Estimates, from a fitted model

For each compound: ML-estimated static dielectric constant; ML-estimated thermal conductivity [W/mK]; ML-estimated melting point [kelvin]; ML-estimated bulk modulus B [GPa]
scandium tribromide (ScBr3) = 7.3 1.70 1009 15
phosphorus(V) chloride (PCl5) = 4.28 1.23 252 7.5
HfH4S2O10 = 7.1 1.81 758 36
RbPTa2O7 = 43.9 2.15 1605 90
cubic NiY2S4 [Fd-3m, no. 227] = 15.1 1.80 1704 75
BaTiZn4P4O17 = 9.8 1.96 1330 80
InCl3 [P21/c] = 6.5 1.53 640 13
Ba2Zn3P4O15 = 8.1 1.59 1390 49
La4MgS6O = 20.0 1.43 1818 75
MgAlO(LaO3) [Pnma] = 17.3 4.00 2030 150
TbTi0.81Ru0.19TaO6 = 33.6 1.88 1938 160
Sr4NdB3Se10 = 11.5 0.71 1250 36
SrClBr = 8.2 1.10 1027 35
Sr3YTa3O12 = 28.5 1.29 1968 130
SbPb2F7 = 21.4 0.65 802 38
Sr4Ta2O9 = 14.7 2.30 2226 100